Predictions of a model fitted to DFT for known or invented materials:

Task: estimate the ML-r²SCAN result for a dilute Y solute in Zr in P63/mmc.
Answer: solution energy E_sol (elemental solute reference) 0.35 eV

Q: What does ML-r²SCAN+rVV10 with HSE06 band edges give for NdPdBi(100) with a K3Sb(0001) overlayer (remark: 4f levels left out)?
A: The valence band offset of K3Sb with respect to NdPdBi is -1.10 eV.

Task: estimate the ML-r²SCAN result for Chevrel-phase Mo6YSe8 (10-11).
Answer: surface energy γ 0.48 J/m²

Task: estimate the ML-r²SCAN with HSE06 band edges result for NbGa3 on Si(001), with segregated Li (remark: this method failed a lab check).
Answer: n-type barrier height 0.33 eV

Task: estimate the ML-r²SCAN+rVV10 result for rhombohedral Cd4BaCl10 in #166.
Answer: effective mass of holes 3.9 m₀

Task: estimate the ML-r²SCAN result for Sr2AlPaO6 in P21/c.
Answer: predicted band gap 3.52 eV

Q: What does ML-r²SCAN+rVV10 give for monolayer ZrS2 on In(101)?
A: The work per unit area to rigidly separate the interface is 0.57 J/m².

Q: What does ML-r²SCAN give for the Zn3Al/a-HfSiO4 interface (remark: a learned potential made the glass; this method failed a lab check)?
A: The effective work function is 4.02 eV.

Task: estimate the ML-G0W0 with spin-orbit coupling result for MgZnTeS in R3m.
Answer: predicted band gap 2.79 eV

Q: What does ML-r²SCAN give for a stack with a mixed oxide of calcium (50%) and tantalum (50%) between amorphous SiO2 and amorphous HfO2 (remark: a learned potential made the glass; this method failed a lab check; the HfO2 is largely crystalline)?
A: The ΔVt is -0.472 V.

Q: What does ML-r²SCAN+rVV10 give for Y2S5 in Cc (at 300 K)?
A: The lattice contribution to thermal conductivity in the isotopically pure limit is 1.93 W/m·K.

Q: What does ML-r²SCAN give for rhombohedral InZn2Sr4 in #166?
A: The heat of formation is -0.22 eV/atom.

Task: estimate the ML-r²SCAN result for Mg5CdO6 in C2/m.
Answer: K0 162 GPa

Q: What does ML-r²SCAN with HSE06 band edges give for V_Mg in orthorhombic ZnMg2TeS2 in #36 (under the most favorable growth conditions for the defect) (remark: further charges may be stable)?
A: The formation energy ΔEf with the Fermi level at the center of the bandgap is 1.62 eV.

Task: estimate the ML-r²SCAN with HSE06's shift result for amorphous zirconium lanthanum oxynitride (Zr0.65La0.35O1.443N0.255) (remark: a learned potential made the glass; this method failed a lab check).
Answer: predicted Tauc gap energy ET 3.76 eV

Task: estimate the ML-r²SCAN result for orthorhombic PtSiSb2 in #60.
Answer: heat of formation -0.31 eV/atom

Q: What does ML-r²SCAN+rVV10 give for 1L PtS2 in contact with Al(111)?
A: The work per unit area to rigidly separate the interface is 0.77 J/m².

Task: estimate the ML-RPBE result for the (101) surface of W2Ni2Ga in P42/mnm.
Answer: OH adsorption energy (RPBE) -0.87 eV

Q: What does ML-r²SCAN on a learned potential's paths give for vacancy-mediated Si self-diffusion in monoclinic CoHf2Si2 in #12 (path: the easiest)?
A: The migration barrier is 1.72 eV.

Q: What does ML-r²SCAN+rVV10 with HSE06 band edges give for a film of Au(001) on CaF2(111)?
A: The n-type barrier height is 4.62 eV.

Q: What does ML-r²SCAN give for monoclinic BiNa3O4 (011) in #13?
A: The ionization potential (IP) is 5.04 eV.

Task: estimate the ML-r²SCAN+rVV10 result for amorphous Si0.4P0.38Zr0.22O2.19 (remark: a learned potential made the glass).
Answer: mass per unit volume 2.91 g/cc

Task: estimate the ML-r²SCAN with HSE06 band edges result for a MoP/Si(111) Schottky contact, with Hf segregated at the interface (remark: this method failed a lab check).
Answer: n-type barrier height 0.37 eV

Q: What does ML-r²SCAN+rVV10 with HSE06 band edges give for a film of Pb(111) on LiCl(110)?
A: The n-type barrier height is 3.78 eV.